# Neural-network predictions for known or invented materials (not calculations)

With ML-r2SCAN+rVV10, we obtain for non-crystalline Cr53H29N18 (density 2.475 g/cm³) (remark: a learned potential made the glass) a formation energy E_f of 0.03 eV/atom.